Surrogate-model predictions

Calculations on the P63/mmc TaS2(0001)/Fm-3m NiO(100) interface with ML-estimated r²SCAN+rVV10 (remark: this method failed a lab check: work of separation) yield a work per unit area to separate the interface into two free surfaces of 1.02 J m-2. With ML-estimated r²SCAN+rVV10, we obtain for the P63/mmc MnSb(10-11)/I-42m Ag2BaGeS4(100) interface (remark: this method failed a lab check: work of separation) a work per unit area to separate the interface into two free surfaces of 0.97 J m-2. Calculations on the P4/nmm AgLaOS(001)/I41/amd ZrSiO4(110) interface with ML-estimated r²SCAN+rVV10 yield a work per unit area to separate the interface into two free surfaces of 0.57 J m-2. Calculations on Fm-3m Cu(111) on Pm-3m ZrIr3(110) with ML-estimated r²SCAN+rVV10 yield a work per unit area to separate the interface into two free surfaces of 3.89 J m-2.